Predictions of a model fitted to DFT for real and hypothetical materials (not simulated directly):

* monoclinic LaCd₂SnGeAs₅ (Cc): ML-r2SCAN meta-GGA highest longitudinal piezoelectric charge constant d 4.8 pC/N
* orthorhombic HfGe₂(021) on rhombohedral RbNdS₂(10-14): ML-r2SCAN+rVV10 with HSE06 band edges (remark: this method failed a lab check; 4f levels left out) EF − Ev at the interface 2.06 eV
* MoPd2Zn (R3m): ML-r2SCAN meta-GGA Im ε_inter at ħω = 1.25 eV 35.8
* monoclinic Sr₂Rh₂Y₃ (C2/m): ML-r2SCAN meta-GGA ε2 at 633 nm 13.1
* orthorhombic Y₂CuSn (Amm2): ML-r2SCAN meta-GGA DOS at EF 0.519 per eV per atom
* tetragonal Gd₂Zr₂O₅S₂ (I4/mmm): ML-r2SCAN meta-GGA vibrational contribution to the free energy at 1000 K -270 meV atom⁻¹
* monoclinic Hf₃SnO₈ (P2): ML-r2SCAN meta-GGA piezoelectric voltage constant g33 maximized over crystal orientation 13 mV m/N
* orthorhombic Ga₂Co₂Pt₃ (Cmmm): ML-r2SCAN meta-GGA lowest bare plasma energy over all polarisations 3.72 eV